Machine-learning estimates, not calculations

Within estimated r²SCAN+rVV10, Ta$_3$AlC$_2$(0001)/BaAg$_2$(011) is found to have an ideal work of separation (W$_{sep}$) of 2.1 J m-2.
ZrSe$_2$(0001)/CdTe(110) was studied in estimated r²SCAN+rVV10, where its ideal work of separation (W$_{sep}$) equals 0.2 J m-2.
Within estimated r²SCAN+rVV10, 6H SiC(0001)B on P-3m1 MgO2H2(0001) is found to have an ideal work of separation (W$_{sep}$) of 1.1 J m-2.
HoMg(100)/TiTe$_2$(0001) was studied in estimated r²SCAN+rVV10, where its ideal work of separation (W$_{sep}$) equals 1.9 J m-2.
P63/mmc Zr2InN(10-10) on P6422 TaSi2(10-10) was studied in estimated r²SCAN+rVV10, where its ideal work of separation (W$_{sep}$) equals 2.8 J m-2.
Within estimated r²SCAN+rVV10, Ti$_2$O(0001)/trigonal GeO$_2$(10$\bar{1}$0) (remark: this method failed a lab check: work of separation) is found to have an ideal work of separation (W$_{sep}$) of 5.2 J m-2.
Pm-3m ZrIr3(111) on P63/mmc MoSe2(0001) was studied in estimated r²SCAN+rVV10 (remark: this method failed a lab check: work of separation), where its ideal work of separation (W$_{sep}$) equals 1.8 J m-2.
YGe$_3$(021)/Fe(110) was studied in estimated r²SCAN+rVV10, where its ideal work of separation (W$_{sep}$) equals 3.1 J m-2.
VB$_2$(10$\bar{1}$2)/ZnCr$_2$O$_4$(100) was studied in estimated r²SCAN+rVV10 (remark: this method failed a lab check: work of separation), where its ideal work of separation (W$_{sep}$) equals 3.7 J m-2.
Within estimated r²SCAN+rVV10, Rh(110)/PtSn(10$\bar{1}$1) is found to have an ideal work of separation (W$_{sep}$) of 3.7 J m-2.
TbAs(100)/HfIr$_3$(111) was studied in estimated r²SCAN+rVV10, where its ideal work of separation (W$_{sep}$) equals 2.8 J m-2.
Within estimated r²SCAN+rVV10, FeBO$_3$(10$\bar{1}$1)/PtO$_2$(100) is found to have an ideal work of separation (W$_{sep}$) of 1.2 J m-2.
IrP$_3$(100)/BaO(100) was studied in estimated r²SCAN+rVV10, where its ideal work of separation (W$_{sep}$) equals 1.1 J m-2.
AgIn$_5$Se$_8$(001)/orthorhombic SrZrO$_3$(010) was studied in estimated r²SCAN+rVV10, where its ideal work of separation (W$_{sep}$) equals 0.7 J m-2.
P4/nmm NdSF(001) on Fddd SrN6(011) was studied in estimated r²SCAN+rVV10, where its ideal work of separation (W$_{sep}$) equals 0.5 J m-2.
CuAl(001)/NiSb(10$\bar{1}$0) was studied in estimated r²SCAN+rVV10, where its ideal work of separation (W$_{sep}$) equals 1.8 J m-2.
Fd-3m MgSc2S4(110) on Pnma GdGaO3(001) was studied in estimated r²SCAN+rVV10, where its ideal work of separation (W$_{sep}$) equals 1.4 J m-2.
Cu(111)/Ti$_2$N(110) was studied in estimated r²SCAN+rVV10 (remark: this method has passed no lab check, and failed one on pairs that react), where its separation work equals 3 J m-2.
P63/mmc Zr(10-10) on P63/mmc Cr2AlC(0001) was studied in estimated r²SCAN+rVV10, where its ideal work of separation (W$_{sep}$) equals 4.4 J m-2.
Cu$_3$Au(100)/Co$_2$MnGa(100) was studied in estimated r²SCAN+rVV10, where its ideal work of separation (W$_{sep}$) equals 3.7 J m-2.
HoHg(100)/Si(110) was studied in estimated r²SCAN+rVV10 (remark: this method failed a lab check: work of separation), where its ideal work of separation (W$_{sep}$) equals 3.2 J m-2.
Ir$_3$Ge$_7$(100)/Cd(10$\bar{1}$1) was studied in estimated r²SCAN+rVV10, where its ideal work of separation (W$_{sep}$) equals 1.5 J m-2.
Zr$_5$Te$_4$(100)/CuAlS$_2$(110) was studied in estimated r²SCAN+rVV10 (remark: this method failed a lab check: work of separation), where its ideal work of separation (W$_{sep}$) equals 0.8 J m-2.
Within estimated r²SCAN+rVV10, Fd-3m LaNi2(100) on Fm-3m NdTe(100) is found to have an ideal work of separation (W$_{sep}$) of 1.6 J m-2.
Pm-3n Nb3Pt(111) on P-3m1 PtSe2(0001) was studied in estimated r²SCAN+rVV10, where its ideal work of separation (W$_{sep}$) equals 2.8 J m-2.
hexagonal NbN(10$\bar{1}$0)/TlBiTe$_2$(10$\bar{1}$4) was studied in estimated r²SCAN+rVV10 (remark: this method failed a lab check: work of separation), where its ideal work of separation (W$_{sep}$) equals 0.5 J m-2.
Within estimated r²SCAN+rVV10, BaPd(010)/cubic PbTiO$_3$(100) (remark: this method failed a lab check: work of separation) is found to have an ideal work of separation (W$_{sep}$) of 1.1 J m-2.
Within estimated r²SCAN+rVV10, YPt$_3$(100)/LaPd$_3$(100) is found to have an ideal work of separation (W$_{sep}$) of 4.2 J m-2.
NiSi$_2$(111)/Bi(01$\bar{1}$2) was studied in estimated r²SCAN+rVV10, where its ideal work of separation (W$_{sep}$) equals 1 J m-2.
P63/mmc Ta4AlC3(0001) on P63mc AlN(0001)A was studied in estimated r²SCAN+rVV10 (remark: this method failed a lab check: work of separation), where its ideal work of separation (W$_{sep}$) equals 4.2 J m-2.
Pd$_2$Ge(10$\bar{1}$0)/LuTaO$_4$(11$\bar{1}$) was studied in estimated r²SCAN+rVV10 (remark: this method failed a lab check: work of separation), where its ideal work of separation (W$_{sep}$) equals 0.8 J m-2.
PdCoO$_2$(01$\bar{1}$5)/CuAlTe$_2$(110) was studied in estimated r²SCAN+rVV10 (remark: this method failed a lab check: work of separation), where its ideal work of separation (W$_{sep}$) equals 1.6 J m-2.